Estimated by a model fitted to DFT

Calculations on copper in an interstitial position complexed with a tellurium-for-oxygen substitution in monoclinic HfO2 (space group P21/c) with surrogate HSE (remark: shallow levels aren't counted) yield a transition level (6+/4+) above E_v of 0.88 eV.

With ML-HSE, we obtain for the oxygen self-interstitial complexed with a selenium-for-oxygen substitution in alpha-quartz SiO2 (remark: shallow levels aren't counted) a double donor level (2+/+) above E_v of 0.84 eV.

With ML-predicted HSE, we obtain for lithium in an interstitial position complexed with an oxygen-for-carbon substitution in 4H-SiC (space group P63mc) (remark: shallow levels aren't counted) a transition level (3+/+) above E_v of 1.11 eV.

Calculations on Sn on Al's site next to interstitial Ni in theta-Al2O3 (space group C2/m) with ML-HSE (remark: shallow levels aren't counted) yield a triple donor level (3+/2+) above E_v of 1.5 eV.

With ML-estimated HSE, we obtain for F on N's site next to Ti on B's site in BN (space group F-43m) (remark: shallow levels aren't counted) a triple donor level (3+/2+) above E_v of 1.68 eV.

With ML-estimated HSE, we obtain for nickel in an interstitial position complexed with the germanium self-interstitial in zinc blende SiGe (chemically ordered alloy) (remark: shallow levels aren't counted) a transition level (2+/0) above E_v of 0.37 eV.

With ML-HSE, we obtain for carbon in an interstitial position complexed with an aluminum-for-gallium substitution in monoclinic Ga2O3 (remark: shallow levels aren't counted) a double donor level (2+/+) above E_v of 2.39 eV.

With ML-estimated HSE, we obtain for a hafnium-for-gallium substitution complexed with gallium on the arsenic site in GaAs (remark: shallow levels aren't counted) a donor level (+/0) above E_v of 0.16 eV.